At the ML-r2SCAN level, a (103)-oriented surface of Ag2 Nd4 S9 Tl2 (Immm) shows a surface energy γ of 0.46 J/m^2.
According to ML-r2SCAN, a (100)-oriented surface of Au2 Fe1 La6 (P-43m) has a surface energy γ of 0.77 J/m^2.
At the ML-r2SCAN level, a (10-10)-oriented surface of Cs1 Ir2 Se1 Si1 (P6_3/mmc) shows a surface energy γ of 0.35 J/m^2.
At the ML-r2SCAN level, the (40-1) surface of Sc3N2 (C2/m) shows a surface energy γ of 1.46 J/m^2.